Q: What does ML-r2SCAN+rVV10 shifted to the HSE06 gap give for Ra4O2SeS (P2/m)?
A: The efficiency of an ideal solar cell 0.5 μm thick by direct absorption is 3.4 %.

Task: estimate the ML-r²SCAN result for CrPt8Ga2 (C2/m).
Answer: magnetisation 0.006 T